Estimates for ideal, clean interfaces

estimated r2SCAN+rVV10 gives a fcc Al(111)/fcc Cu(111) junction a work of separation (WoS) of 2.99 J m⁻².
estimated r2SCAN+rVV10 gives Fd-3m LaRu2(100) on Fm-3m Co2MnAl(100) a work of separation (WoS) of 4.14 J m⁻².
estimated r2SCAN+rVV10 gives an antifluorite Rh2P(100)/cubic ZrO2(110) junction (remark: this method failed a lab check: work of separation) a work of separation (WoS) of 1.88 J m⁻².
estimated r2SCAN+rVV10 gives a trigonal Co2AlSi2(0001)/orthorhombic Nb2B3(010) junction a work of separation (WoS) of 4.28 J m⁻².
estimated r2SCAN+rVV10 predicts that a film of Na(110) on MgTiO3(10−14) (remark: this method failed a lab check: a work of adhesion's change between two substrates) has an interfacial cleavage energy of 0.65 J m⁻².
estimated r2SCAN+rVV10 gives a hexagonal Pt2B(10-10)/orthorhombic LaYO3(001) junction (remark: this method failed a lab check: work of separation) a work of separation (WoS) of 2 J m⁻².
estimated r2SCAN+rVV10 gives an orthorhombic Pd3S(001)/trigonal Se(10-10) junction (remark: this method failed a lab check: work of separation) a work of separation (WoS) of 1.53 J m⁻².
estimated r2SCAN+rVV10 gives Cmcm Fe3Al2Si4(010) on P63/mmc Ti(10-10) a work of separation (WoS) of 4.17 J m⁻².
estimated r2SCAN+rVV10 predicts that a hexagonal ZrNi3(0001)/C15 YNi2(111) junction has a work of separation (WoS) of 4.03 J m⁻².
estimated r2SCAN+rVV10 predicts that a γ′-Cu3Al(100)/rhombohedral NiTiO3(0001) junction (remark: this method failed a lab check: work of separation) has a work of separation (WoS) of 1.92 J m⁻².
estimated r2SCAN+rVV10 predicts that a tetragonal Zr3Te(100)/hexagonal BaAg5(10-10) junction has a work of separation (WoS) of 1.96 J m⁻².
estimated r2SCAN+rVV10 predicts that a HfO2(010) (Pbca)/cubic MnS(100) junction has a work of separation (WoS) of 1.81 J m⁻².
estimated r2SCAN+rVV10 predicts that a rhombohedral CdCN2(01-12)/tetragonal CaHCl(001) junction has a work of separation (WoS) of 0.29 J m⁻².
estimated r2SCAN+rVV10 predicts that Pm-3n V3Si(100) on P21/c Pd7Se2(10-1) has a work of separation (WoS) of 4.15 J m⁻².
estimated r2SCAN+rVV10 gives Pmc21 AlInN2(100) [wurtzite (11-20)] on Fm-3m NaCl(110) a work of separation (WoS) of 0.79 J m⁻².
estimated r2SCAN+rVV10 gives a rhombohedral PdCoO2(0001)/tetragonal TiAl3(112) junction a work of separation (WoS) of 5.85 J m⁻².